{"formula": "niobium(110)/MoSSe monolayer (S side down) contact", "xc": "ML-r2SCAN+rVV10", "unrelaxed work of separation [J/m²]": 2.16}
{"formula": "Pt3Sn(111)/titanium trisulfide monolayer contact", "xc": "ML-r2SCAN+rVV10", "unrelaxed work of separation [J/m²]": 1.13}
{"formula": "vanadium disulfide/phosphorene monolayer contact", "xc": "ML-r2SCAN+rVV10", "unrelaxed work of separation [J/m²]": 0.33}
{"formula": "antimony(0001)/WSSe monolayer (Se side down) contact", "xc": "ML-r2SCAN+rVV10", "unrelaxed work of separation [J/m²]": 0.25}
{"formula": "PdBi2/tungsten disulfide monolayer contact", "xc": "ML-r2SCAN+rVV10", "unrelaxed work of separation [J/m²]": 0.34}
{"formula": "copper(110)/tungsten disulfide monolayer contact", "xc": "ML-r2SCAN+rVV10", "unrelaxed work of separation [J/m²]": 0.97}
{"formula": "iridium(100)/MoSi2N4 monolayer contact", "xc": "ML-r2SCAN+rVV10", "unrelaxed work of separation [J/m²]": 0.54}
{"formula": "niobium(110)/WSi2N4 monolayer contact", "xc": "ML-r2SCAN+rVV10", "unrelaxed work of separation [J/m²]": 0.46}